# Surrogate-model predictions for real and hypothetical materials (not first-principles results)

Compound, Space group, Case, Method, Remark, Result
orthorhombic BiTaO4 (010)/rhombohedral In6WO12 (0001) stack, -, -, ML-r2SCAN+rVV10 with HSE06 band edges, -, valence band lineup (BiTaO4 measured from In6WO12) 0.9 eV
orthorhombic K3LiSi4, "Pnma, #62", -, ML-DFT (r2SCAN), -, estimated bandgap 1.8 eV
orthorhombic LiSrCeS3(0 0 1) slab, "Pnma, #62", from the bulk band edges, ML-hybrid DFT (HSE06), -, ionization potential (IP) 3.9 eV
tetragonal SrRhAg2Ga, "P4/mmm, #123", -, ML-DFT (r2SCAN), -, plasma energy ħω_p 4.0 eV
scheelite-type SrMoO4 (112)/Sb (0001) interface, -, -, ML-r2SCAN+rVV10 with HSE06 band edges, -, Ec − EF at the interface 1.3 eV
monoclinic Ba2Sr3Sb4, "P21/c, #14", -, ML-r2SCAN+rVV10, -, modulus of rigidity (G) 22 GPa
monoclinic Cs2Rb3LiTi2O7, "Pc, #7", -, ML-DFT (r2SCAN), -, compression modulus 36 GPa
"cubic SrTe (100)/hexagonal CaAgAs (10-10) stack, fit 2", -, -, ML-r2SCAN+rVV10 with HSE06 band edges, -, valence band lineup (SrTe measured from CaAgAs) -1.7 eV
tetragonal RbTaSBr4, "P4/n, #85", -, ML-DFT (r2SCAN), -, compression modulus 11 GPa
KLu2CuO4, P-3m1, -, ML-DFT (r2SCAN), -, enthalpy of formation -2.8 eV per atom
Ni with F in solid solution (550 K), -, -, ML-DFT (r2SCAN), -, grain boundary segregation free energy -1.5 eV
FeGe on diamond(111), -, -, ML-r2SCAN with HSE06 band edges, this method failed a lab check, Ec − EF at the interface 4.1 eV